Surrogate-model predictions

4H-silicon carbide (space group P63mc), diffusion of the Cr_Si-V_Si complex, charge state -2 / ML-HSE06 hybrid DFT / migration barrier: 3.88 eV
Y3Al5O12 (space group Ia-3d), Cr migration by the interstitial mechanism, garnet, charge 0 / surrogate r2SCAN meta-GGA / migration barrier: 0.62 eV
wurtzite aluminum nitride (space group P63mc), vanadium hopping between interstitial positions, charge state 0 / ML-r2SCAN meta-GGA / migration barrier: 1.94 eV
zinc-blende aluminum arsenide (space group F-43m), nitrogen hopping between interstitial positions, charge state -3 / ML-estimated r2SCAN meta-GGA / migration barrier: 1.7 eV
polar orthorhombic hafnium oxide (space group Pca21), tellurium hopping between interstitial positions, charge state +2 / estimated HSE06 hybrid DFT / migration barrier: 1.69 eV
wurtzite beryllium oxide (space group P63mc), zirconium hopping between interstitial positions, charge state +4 / estimated r2SCAN meta-GGA / migration barrier: 2.79 eV
rutile germanium dioxide (space group P42/mnm), cobalt hopping between interstitial positions, charge state +2 / estimated r2SCAN meta-GGA / migration barrier: 0.48 eV
zinc-blende cadmium telluride (space group F-43m), strontium hopping between interstitial positions, charge state +2 / estimated r2SCAN meta-GGA / migration barrier: 1.06 eV
diamond-cubic carbon (space group Fd-3m), lutetium hopping between interstitial positions, charge state +1 / surrogate HSE06 hybrid DFT / migration barrier: 3.13 eV
NiSi2 (space group Fm-3m), Se migration by the vacancy mechanism, fluorite-type, on Si's site, paired with a vacancy of Si / surrogate r2SCAN meta-GGA / migration barrier: 1.64 eV
zircon-type ZrSiO4 (space group I41/amd), selenium hopping between interstitial positions, charge state +1 / estimated r2SCAN meta-GGA / migration barrier: 0.59 eV
BAs (space group F-43m), Pd migration by the interstitial mechanism, zinc-blende, charge 0 / ML-estimated HSE06 hybrid DFT / migration barrier: 0.99 eV
zircon-type hafnium silicate (space group I41/amd), antimony hopping between interstitial positions, charge state +1 / ML-estimated r2SCAN meta-GGA / migration barrier: 0.63 eV
zinc-blende ZnSe (space group F-43m), tungsten hopping between interstitial positions, charge state +2 / ML-estimated HSE06 hybrid DFT / migration barrier: 1.11 eV
wurtzite gallium nitride (space group P63mc), diffusion of the P_Ga-V_Ga complex, charge state -1 / ML-HSE06 hybrid DFT / migration barrier: 3.6 eV
zinc-blende ZnTe (space group F-43m), ruthenium hopping between interstitial positions, charge state 0 / ML-estimated HSE06 hybrid DFT / migration barrier: 0.89 eV
Sc2O3 (space group Ia-3), Pt migration by the interstitial mechanism, bixbyite, charge +2 / ML-predicted r2SCAN meta-GGA / migration barrier: 2.03 eV
anatase titanium dioxide (space group I41/amd), diffusion of the Fe_Ti-V_Ti complex, charge state 0 / ML-r2SCAN meta-GGA / migration barrier: 2.3 eV
zinc-blende ZnS (space group F-43m), germanium hopping between interstitial positions, charge state +4 / estimated r2SCAN meta-GGA / migration barrier: 1.87 eV
ZrO2 (space group P21/c), S migration by the interstitial mechanism, monoclinic, charge 0 / ML-estimated HSE06 hybrid DFT / migration barrier: 1.81 eV
rhombohedral yttrium oxyfluoride (space group R-3m), diffusion of the Hf_Y-V_Y complex, charge state -2 / ML-predicted HSE06 hybrid DFT / migration barrier: 3.16 eV